Crystal  Space group  Theory  Shear modulus μ [GPa]
SrInAsS  P3m1  ML-r²SCAN+rVV10  22
Mn8Nb3MoPt6  I4mm  ML-r2SCAN  76